| formula | symmetry | theory | ΘD from the first moment of the phonon DOS [K] |
|---|---|---|---|
| CoCrSbO6 | P4_2nm, #102 | ML-r2SCAN+U | 821 |
| Ba3In5 | Cmcm | ML-r2SCAN | 153 |
| Fr5Cs5Ag2Sb4 | P-4m2, #115 | ML-r2SCAN+rVV10 | 125 |
| Ga3AgTe3Pb2 | I-4m2, #119 | ML-r2SCAN | 191 |
| CsAc2Si2AgS8 | P6_3, #173 | ML-r2SCAN+rVV10 | 408 |
| ScAgGe | P-62m | ML-r2SCAN | 295 |
| Al2Si2O7 | C2/c, #15 | ML-r2SCAN+U | 1035 |
| CsKLi2S2 | P4mm, #99 | ML-r2SCAN+rVV10 | 377 |
| Pt2O3 | P2/m | ML-r2SCAN | 735 |
| Be2Si2As3P | C2 | ML-r2SCAN | 620 |
| LaYSi2Bi2S10 | Pmc2_1, #26 | ML-r2SCAN+rVV10 | 429 |
| BPdSi2 | P2_1/m, #11 | ML-r2SCAN | 642 |
| CaGaAu | Pnma | ML-r2SCAN | 238 |
| Mg3(NbO4)2 | P-1, #2 | ML-r2SCAN | 748 |
| CsMg2N9 | P-31m, #162 | ML-r2SCAN | 985 |
| LiFe3(SO4)2(OH)6 | C2, #5 | ML-r2SCAN+U | 1417 |
| BaNa4SrH4 | Pc, #7 | ML-r2SCAN | 584 |
| Cs2Mn3I8 | C2/m | ML-r2SCAN+U+rVV10 | 154 |
| Nb3Ge2 | P4/mbm | ML-r2SCAN | 353 |
| Mg13SiSe7S8 | P6_3, #173 | ML-r2SCAN+rVV10 | 416 |
| MgSi2 | P4/mmm, #123 | ML-r2SCAN | 476 |
| Mn3Al15W2O30 | C2, #5 | ML-r2SCAN+U | 879 |
| Sm2MoO6 | C2/c | ML-r2SCAN | 672 |
| Cs6Li3Sc3Be2Br22 | R-3m, #166 | ML-r2SCAN+rVV10 | 253 |
| K3PbSe3 | C2/m, #12 | ML-r2SCAN+rVV10 | 197 |
| Ba6Ge4S7O7 | C2, #5 | ML-r2SCAN | 471 |
| CaTa3O6 | Pm-3m, #221 | ML-r2SCAN | 648 |
| GdLu2AlH3RhO6 | C2, #5 | ML-r2SCAN | 1017 |
| Fr9Ag2AuSe6 | P1, #1 | ML-r2SCAN+rVV10 | 144 |
| Sr2Ca3SiS4O19 | R3, #146 | ML-r2SCAN | 917 |
| Ag2AlBS4 | Pnn2 | ML-r2SCAN | 513 |
| PbZrSe3 | P21/m | ML-r2SCAN+rVV10 | 235 |